Estimates, from a fitted model

# ML-estimated elastic modulus E [GPa]; ML-estimated bulk modulus [GPa]; ML-estimated heat conductivity [W/m·K]
Fe0.983Ni1.5053Co0.5018Mn0.009 = 203 190 125
RbLiGaBi3Te7 = 33.5 26 0.446
NiBiSO = 94 80 4.02
Si4Ru = 234 160 10.4
EuGe3S4 (R3m) = 58 41 1.11
Ta5Mo2 = 202 210 45.7
AlBS = 162 100 16.5
Cd6S16Ge7 = 52 43 1.52
Ge2Cl2O = 23.0 15 1.19
Fe2Ge2Ni = 173 150 6.3
TaNbC2O8 = 123 80 4.07
Ba4Ca2Al2GaN7 = 103 80 1.44
NbAl = 213 150 32.3
Nd2Fe2Si2C = 160 110 2.96
Sc2Al2Si2Sb2O13 = 161 120 2.71
Ca6ScGe6 = 88 55 3.90